Surrogate-model predictions

## Pm-3m NdHg(110) on P-6m2 WC(10-10)
ML-r²SCAN+rVV10 results
work of separation: 2.82 J/m²

## Na(111) with a Ru(0001) overlayer
ML-r²SCAN+rVV10 results
work of separation: 1.62 J/m²